Within ML-r2SCAN+U, monoclinic Ba<sub>2</sub>CaRh<sub>2</sub>Si<sub>4</sub>O<sub>14</sub> (Cc, no. 9) is found to have an elastic stiffness constant C<sub>12</sub> of 73 GPa.